1. InAs/AlAs0.25Sb0.75 on GaAs(001): ML-HSE06+SOC predicted band gap Eg of the first layer 0.35 eV